# Output of a DFT surrogate

compound & functional & remark & work of separation (WoS) [J m⁻²] \\
\hline
cubic YIr2(111) on top of tetragonal Ca2ZnN2(001) & ML-r2SCAN+rVV10 & this method failed a lab check & 2.30 \\
perovskite KMgH3(110) on top of perovskite YScO3(100) & ML-r2SCAN+rVV10 & this method failed a lab check & 2.00 \\